The numbers that follow are not calculations or measurements: all are machine-learned estimates of what the specified method would give. Some random noise has been added.

For a system consisting of Sn(100)/rhenium diboride-type ReB2(11-20) with S at 8.0 atoms per nm² between film and substrate (remark: this method has passed no lab check, and failed one on pairs that react), the estimated r2SCAN+rVV10 work of separation (relaxed, with the impurity staying on whichever surface gives the lower energy) is 0.91 J/m2.
Going by estimated r2SCAN+rVV10, the interfacial work of separation (both surfaces relaxed, impurity retained by the one that binds it more strongly) for Ca(001)/Ga2O3(100) (β-gallia structure) with 1.33 ML of O between film and substrate (remark: this method failed a lab check: a work of adhesion's change between two substrates) should be about 1.4 J/m2.
For an extra S atom between lattice sites and one P atom in place of a host Hf atom on neighbouring sites in HfSiO4, the pair binding energy (neutral charge states, negative if unbound) at the estimated HSE06 level of theory is 6.9 eV.
Going by estimated HSE06, the binding energy (energy released when two neutral defects form a neutral pair) for Ge containing a substitutional Ti atom and interstitial Cu as nearest neighbours should be about 0.8 eV.
With estimated HSE06, the pair binding energy for P substituting for Ge with substitutional C on the Si site as its nearest neighbour in SiGe, ordered as zinc blende (the real alloy is random) (remark: all defects neutral) is 0.34 eV.
The estimated r2SCAN+rVV10 functional places the relaxed separation work for the Ni(111)/LaOBr(001) (matlockite structure) interface after the addition of 1.3e15 P atoms per square centimetre (remark: this method failed a lab check: a work of adhesion's change between two substrates) at 0.19 J/m².
Estimated r2SCAN | a substitutional Sn atom sitting between the HfZn2 film and the Si(001) surface (remark: an idealized interface) | segregation energy per atom (most stable interface position minus a position inside the semiconductor) | about -0.7 eV
What does estimated HSE06 give for the pair binding energy of Te on the P sublattice as a nearest neighbour of O at an interstitial site in zinc-blende GaP (remark: all defects neutral)? 0.7 eV.
The estimated r2SCAN number for the interface segregation energy (referenced to the dopant inside the semiconductor, negative if the best interface site attracts it) of substitutional Ga on the Si site placed at the Mg-on-SiGe(110) interface (remark: an idealized interface) is about -0.57 eV.
If estimated HSE06 is used for one W atom in an interstitial position held at the vacancy-dopant cluster Sb4V in silicon (remark: all defects neutral), the resulting stepwise interstitial binding energy is 0.93 eV.
For the Cl_i defect at the interface of ZrMo2 on Ge(111) (remark: an idealized interface), the best-site segregation energy expected from estimated r2SCAN is about -2.3 eV.
Our estimated HSE06 estimate of the pairwise binding energy for S on the N sublattice in the first coordination shell of one Cu atom in place of a host B atom in bulk hexagonal BN (remark: all defects neutral) is about 6.4 eV.
The estimated r2SCAN+rVV10 number for the relaxed work of adhesion of the Ta(110)/orthorhombic perovskite-type YAlO3(100) junction incorporating an amount of Cl equivalent to 0.20 ML (remark: this method failed a lab check: a work of adhesion's change between two substrates) is 0.98 J/m2.
